Estimates for ideal, clean interfaces

We ran surrogate r²SCAN+rVV10 on a film of hexagonal Mg(0001) on monoclinic Sc2Si2O7(110) (remark: this method failed a lab check: work of separation) and found that its work of separation is 0.6 J m⁻².

We ran surrogate r²SCAN+rVV10 on a film of monoclinic TaSb2(20-1) on C15 YRh2(110) and found that its work of separation is 2.97 J m⁻².

When Pm-3m CoGa(110) on R-3m RbNdO2(10-14) is calculated with surrogate r²SCAN+rVV10 (remark: this method failed a lab check: work of separation), the work of separation is 0.82 J m⁻².

We ran surrogate r²SCAN+rVV10 on Pm-3m BaZrO3(100) on P-421m BaSe3(100) and found that its work of separation is 0.49 J m⁻².

When I4/mcm W5Si3(100) on P63/mmc Tc(10-11) is calculated with surrogate r²SCAN+rVV10, the work of separation is 4.34 J m⁻².

When Pm-3m TbHg(110) on Fm-3m ThN(111) is calculated with surrogate r²SCAN+rVV10, the work of separation is 2.43 J m⁻².

When Pnnm Zr2Se(010) on R-3m YOF(0001) is calculated with surrogate r²SCAN+rVV10 (remark: this method failed a lab check: work of separation), the work of separation is 0.93 J m⁻².

We ran surrogate r²SCAN+rVV10 on a film of hexagonal Hf(10-11) on cubic CsH(100) (remark: this method failed a lab check: work of separation) and found that its work of separation is 1 J m⁻².

We ran surrogate r²SCAN+rVV10 on a film of rhombohedral GeSb2Te4(0001) on cubic ZnS(111)B and found that its work of separation is 0.37 J m⁻².

When a film of hexagonal Ru7B3(11-20) on rutile RuO2(100) is calculated with surrogate r²SCAN+rVV10, the work of separation is 3.38 J m⁻².

When a film of tetragonal TiAl(001) on tetragonal Ba2CaWO6(110) is calculated with surrogate r²SCAN+rVV10 (remark: this method failed a lab check: work of separation), the work of separation is 2.63 J m⁻².

When Fm-3m Co2FeAl(110) on I-42d CuGaSe2(110) is calculated with surrogate r²SCAN+rVV10 (remark: this method failed a lab check: work of separation), the work of separation is 1.79 J m⁻².